Surrogate-model predictions

Crystal & Theory & Remark & Result \\
\hline
Co2FeSi(100) [Fm-3m]/CuCl(110) [F-43m] stack & ML-estimated r²SCAN+rVV10 & this method failed a lab check: work of separation & work of separation per unit area 1.46 J m⁻² \\
Lu(10-10) [P6_3/mmc]/Pb2OClF(010) [Cmme] stack & ML-estimated r²SCAN+rVV10 & this method failed a lab check: work of separation & work of separation per unit area 1.32 J m⁻² \\
Ti2AlC(0001) [P6_3/mmc]/TaB2(10-12) [P6/mmm] stack & ML-estimated r²SCAN+rVV10 & - & work of separation per unit area 4.28 J m⁻² \\
WB2(0001) [P6_3/mmc]/Ba2BiSbO6(0001) [R-3] stack & ML-estimated r²SCAN+rVV10 & this method failed a lab check: work of separation & work of separation per unit area 1.84 J m⁻² \\
GaN(110) [F-43m]/LaGaO3(100) [Pnma] stack & ML-estimated r²SCAN+rVV10 & - & work of separation per unit area 2.45 J m⁻² \\
Mo2B(101) [I4/mcm]/CuGaSe2(101) [I-42d] stack & ML-estimated r²SCAN+rVV10 & this method failed a lab check: work of separation & work of separation per unit area 2.37 J m⁻² \\
P63/mmc Lu(0001) on Imm2 Cu2GeTe3(101) & ML-estimated r²SCAN+rVV10 & - & work of separation per unit area 2.38 J m⁻² \\
Ce(111) on Mo-ended SrMoO3(001) (cubic perovskite structure) & ML-estimated r²SCAN+rVV10 & this method has passed no lab check, and failed one on pairs that react & interface separation energy 2.9 J m⁻² \\